Mn2MgGeTe4 [I-42m], Ge_Mg center, in the growth that favours it most / ML-r2SCAN+rVV10 with HSE06 band edges (remark: further charges may be stable) / formation energy (E_F = E_g/2) 0.40 eV